Approximate values from a learned model for materials that may not exist (not simulated directly):

At the ML-r2SCAN+rVV10 level, an YP(100)/NiSb(0001) junction, lattice match 4 (remark: this method failed a lab check) shows a work of separation of 2.3 J/m².
According to ML-r2SCAN+rVV10, GeSeS glass (atomic ratio Ge:Se:S = 17:62:21) (remark: a learned potential made the glass) has a density of 3.7 g/cm³.
At the ML-r2SCAN+D3 level, SiAs glass (atomic ratio Si:As = 48:52) (remark: a learned potential made the glass) shows a predicted gap without tail states of 1.7 eV.
At the ML-r2SCAN level, NiCoBP glass (atomic ratio Ni:Co:B:P = 29:25:32:14) (remark: a learned potential made the glass; the modulus is about 15% above a fully relaxed glass's) shows a Young's modulus of 174 GPa.